Surrogate-model predictions

When migration of the Te_O–V_O pair in α-quartz germanium oxide (neutral) is calculated with ML-r2SCAN, the migration barrier is 3.59 eV.

We ran ML-estimated r2SCAN on Co hopping between interstitial positions in tetragonal zirconium oxide (neutral) and found that its migration barrier is 1.27 eV.

We ran surrogate r2SCAN on W migration by the vacancy mechanism in CoSi2 (Fm-3m) (fluorite-type, on Si's site, paired with a vacancy of Si) and found that its migration barrier is 2.35 eV.

We ran ML-predicted r2SCAN on vanadium migration by the interstitial mechanism in Si2N2O (Cmc21) (orthorhombic, charge +3) and found that its migration barrier is 0.82 eV.

We ran estimated r2SCAN on Sb hopping between interstitial positions in wurtzite beryllia (+1 charge state) and found that its migration barrier is 1.64 eV.

We ran ML-HSE06 on Mg migration by the interstitial mechanism in SiC (P63mc) (4H, charge 0) and found that its migration barrier is 2.19 eV.

We ran ML-r2SCAN on migration of the Te_O–V_O pair in garnet Y3Al5O12 (neutral) and found that its migration barrier is 3.73 eV.

When migration of the Be_N–V_N pair in WC-type tantalum mononitride is calculated with surrogate r2SCAN, the migration barrier is 4.59 eV.

We ran ML-estimated r2SCAN on Re migration by the interstitial mechanism in GaN (P63mc) (wurtzite, charge +3) and found that its migration barrier is 1.59 eV.

We ran estimated HSE06 on Cr hopping between interstitial positions in β-gallia (+1 charge state) and found that its migration barrier is 0.34 eV.

When Co hopping between interstitial positions in zinc-blende boron nitride (+1 charge state) is calculated with ML-estimated r2SCAN, the migration barrier is 1.76 eV.

When Nb hopping between interstitial positions in θ-aluminium oxide (neutral) is calculated with ML-estimated r2SCAN, the migration barrier is 0.72 eV.